ML-r²SCAN gives orthorhombic Sc₅ZrN₄ [F222] a predicted bandgap of 0.00 eV.
ML-r²SCAN predicts that orthorhombic La₄InNi₈Ir [Pmm2] has a free-carrier plasma frequency of 2.19 eV.
ML-HSE06+SOC gives the interface of Ga₀.₈₇₅Al₀.₁₂₅N with Ga₀.₈₁₂₅In₀.₁₈₇₅N, (0001) orientation, at the in-plane lattice constant of Al₀.₉₃₇₅Ga₀.₀₆₂₅N (remark: this method failed a lab check) a conduction band offset of the second layer with respect to the first layer of -0.74 eV.
ML-HSE06, on the structure from r²SCAN gives orthorhombic Ba₁₂RaMn₁₀O₃₃ [Amm2] a HSE06 electronic dielectric constant of 4.48.
ML-HSE06 gives triclinic Be₁₀CuSi₄Sn₂Te₆As₁₁ [P1] a predicted bandgap of 1.21 eV.
ML-HSE06+SOC gives the interface of Ga₀.₃₇₅In₀.₆₂₅P with GaSb₀.₃₁₂₅P₀.₆₈₇₅, (001) orientation, at the in-plane lattice constant of InP (remark: this method failed a lab check) a valence band offset of the first layer with respect to the second layer of -0.56 eV.
ML-HSE06, on the structure from r²SCAN predicts that BaSiTe3 [R-3] has a HSE06 electronic dielectric constant of 6.62.
ML-r²SCAN with HSE06 band edges predicts that H at an interstitial site (Hᵢ) in cubic Ge₅S₆ [F4̄3m] (in the growth that favours it most) (remark: further charges may be stable) has a defect formation enthalpy with the Fermi energy at midgap of 1.29 eV.
ML-r²SCAN+rVV10 predicts that amorphous Hf85Ta15 oxide (remark: a learned potential made the glass) has a Young's modulus of 144 GPa.
ML-r²SCAN+rVV10 predicts that ML HfS₂ on an Ir(111) electrode has a Wad (unrelaxed) of 1.37 J m⁻².
ML-r²SCAN predicts that tetragonal Pd₁₇Ga₅Ge₁₀O₁₈ [I4/mmm] has a bulk elastic modulus of 152 GPa.
ML-r²SCAN+rVV10 with HSE06 band edges predicts that tetragonal Ba₃SiO₅(112)/cubic ZnSe₂(110) has a valence band offset of the film with respect to the substrate of -0.06 eV.